ML estimates for known or invented materials.

| crystal | functional | remark | density ρ [g/cc] |
|---|---|---|---|
| non-crystalline Al2O3-HfO2-Ta2O5 (molar ratio 30.9:52.9:16.2) | ML-r²SCAN+rVV10 | a learned potential made the glass | 6.97 |
| non-crystalline PbO-SiO2 (molar ratio 68:32) | ML-r²SCAN+rVV10 | a learned potential made the glass | 6.81 |